Estimates, from a fitted model

# ML-estimated band gap [electron-volts]; ML-estimated thermal conductivity [W/(cm K)]; ML-estimated formation enthalpy [eV/at.]; ML-estimated modulus of compression [GPa]; ML-estimated volume per atom [Å³]
CeGe3N5, 2.64, 0.088, -0.62, 152, 12.9
Ag12S13As4, 2.05, 0.00332, -0.16, 28.6, 21
orthorhombic Li2NiSiS4 (Pmn21, No. 31), 1.97, 0.0286, -1.03, 50, 18.4
orthorhombic EuH2Si2O6 (Amm2, No. 38), 3.70, 0.0258, -2.67, 64, 12.0
Mg0.2Mn0.8SiN2, 3.75, 0.090, -1.09, 185, 11.0
Cs0.08Rb0.92H, 4.63, 0.0184, -0.27, 10.3, 28
Rb1.25Bi7.25Mg0.4Pb3.1Se15, 0.48, 0.0054, -0.46, 39.0, 29
Mg0.84Hg0.16Se, 2.33, 0.0148, -1.26, 51, 26